Estimates, from a fitted model

For each compound: ML-estimated Debye temperature Θ_D [K]; ML-estimated volume per atom [Å³/atom]; ML-estimated formation enthalpy [eV/atom]; ML-estimated microhardness [GPa]; ML-estimated thermal conductivity k [W/(m K)]
cubic AgO2 (silver oxide) (Pa-3) is 322, 11.78, 0.09, 4.94, 11.7
NbSb (niobium antimonide) is 341, 20.7, -0.38, 3.58, 9.7
Ce3Hf2C19 is 414, 12.26, -0.13, 12.5, 15.5
Sr2CuTe0.14W0.86O6 is 365, 12.39, -2.48, 7.6, 2.40
DyRhI (dysprosium rhodium iodide) is 161, 27.0, -1.12, 2.71, 4.14
EuBi2 intermetallic is 140, 31.8, -0.75, 1.22, 8.5
As2 Ga4 Na1 is 220, 21.7, -0.29, 2.47, 4.63
NiSbIr is 268, 15.28, -0.23, 3.87, 15.9